Machine-learning estimates, not calculations

| Crystal | Method | Remark | Work of separation [J/m²] |
|---|---|---|---|
| Pm-3m PrCd(100) on P-6m2 NbN(10-10) | surrogate r²SCAN+rVV10 | - | 2.73 |
| cubic NdZn(100) on rhombohedral Sb2TeSe2(0001) | surrogate r²SCAN+rVV10 | this method failed a lab check: work of separation | 2.04 |
| orthorhombic HfSi(210) on cubic PdCu3(100) | surrogate r²SCAN+rVV10 | - | 3.54 |
| tetragonal Nb21S8(100) on tetragonal Hf2Ge(101) | surrogate r²SCAN+rVV10 | - | 3.11 |
| cubic Cu(111) on cubic BP(111)B | surrogate r²SCAN+rVV10 | this method failed a lab check: work of separation | 1.97 |
| hexagonal Ru(10-11) on rhombohedral MgPdF6(01-12) | surrogate r²SCAN+rVV10 | this method failed a lab check: work of separation | 3.01 |
| RuAl(110) on Na2O(110) (antifluorite structure) | surrogate r²SCAN+rVV10 | this method failed a lab check: a work of adhesion's change between two substrates | 1.33 |
| cubic YPt3(111) on orthorhombic CdP2(110) | surrogate r²SCAN+rVV10 | this method failed a lab check: work of separation | 1.89 |
| Fm-3m Ir(100) on I41/amd Sn(100) | surrogate r²SCAN+rVV10 | - | 3.86 |
| orthorhombic ZrSi(111) on tetragonal RuO2(110) | surrogate r²SCAN+rVV10 | - | 3.22 |
| hexagonal NiAs(10-11) on hexagonal AlN(10-10) | surrogate r²SCAN+rVV10 | this method failed a lab check: work of separation | 1.85 |
| cubic Ge(100) on cubic SrO(100) | surrogate r²SCAN+rVV10 | - | 0.72 |
| cubic CoAl(100) on orthorhombic V3B4(110) | surrogate r²SCAN+rVV10 | - | 5.29 |
| cubic Rh(111) on orthorhombic LaRh(001) | surrogate r²SCAN+rVV10 | - | 3.43 |
| P63/mmc Ti3Al(10-10) on I41/a BaMoO4(101) | surrogate r²SCAN+rVV10 | this method failed a lab check: work of separation | 2.06 |
| hexagonal Sr(10-11) on cubic Mg2Ge(111) | surrogate r²SCAN+rVV10 | this method failed a lab check: work of separation | 0.94 |
| hexagonal YCu5(0001) on cubic Ni(100) | surrogate r²SCAN+rVV10 | - | 4.25 |
| tetragonal Sn(101) on tetragonal TiAl3(001) | surrogate r²SCAN+rVV10 | - | 2.36 |
| cubic HoHg(110) on cubic Rh(110) | surrogate r²SCAN+rVV10 | - | 4.16 |
| rhombohedral Ba2PCl(0001) on trigonal PtS2(0001) | surrogate r²SCAN+rVV10 | - | 0.25 |
| cubic NaBr(110) on trigonal SrMg2Sb2(0001) | surrogate r²SCAN+rVV10 | - | 0.43 |
| cubic CuBr(111)A on rhombohedral NaLuS2(0001) | surrogate r²SCAN+rVV10 | - | 0.48 |
| Fm-3m Ir2P(111) on I-42d CdGeAs2(110) | surrogate r²SCAN+rVV10 | this method failed a lab check: work of separation | 2.16 |
| trigonal SrMg2N2(10-11) on tetragonal ZrO2(001) | surrogate r²SCAN+rVV10 | - | 1.06 |